Estimated by a model fitted to DFT

Within ML-predicted r2SCAN, vacancy-mediated Ca_Si (V_Si partner) with charge +2 in 3C-SiC is found to have a rate-limiting migration barrier of 5.3 eV.